Surrogate-model predictions

alpha-SnO in P4/nmm, no. 129, germanium–nitrogen complex (Ge_Sn–N_i) by estimated HSE06 hybrid DFT (remark: shallow levels aren't counted) -> (-/+) defect level above the top of the valence band 0.42 eV
monoclinic Ga2O3, nitrogen–tungsten complex (N_O–W_Ga) by surrogate HSE06 hybrid DFT (remark: shallow levels aren't counted) -> (2+/4+) defect level above the top of the valence band 0.54 eV
4H-SiC, nickel–sodium complex (Ni_C–Na_i) by ML-HSE06 hybrid DFT (remark: shallow levels aren't counted) -> (+/2+) defect level above the top of the valence band 0.75 eV
zircon-type ZrSiO4, magnesium–phosphorus complex (Mg_Zr–P_Si) by ML-HSE06 hybrid DFT (remark: shallow levels aren't counted) -> (3-/-) defect level above the top of the valence band 6.14 eV
2H-WS2 in P63/mmc, no. 194, lithium–niobium complex (Li_W–Nb_W) by ML-predicted HSE06 hybrid DFT (remark: shallow levels aren't counted) -> (-/0) defect level above the top of the valence band 0.15 eV
2H-AlN, niobium–lithium complex (Nb_Al–Li_i) by estimated HSE06 hybrid DFT (remark: shallow levels aren't counted) -> (+/2+) defect level above the top of the valence band 3.11 eV
cubic In2O3, calcium–sulfur complex (Ca_In–S_O) by estimated HSE06 hybrid DFT (remark: shallow levels aren't counted) -> (-/+) defect level above the top of the valence band 2.1 eV
rutile GeO2 in P42/mnm, no. 136, iron–sodium complex (Fe_i–Na_i) by ML-HSE06 hybrid DFT (remark: shallow levels aren't counted) -> (3+/4+) defect level above the top of the valence band 0.34 eV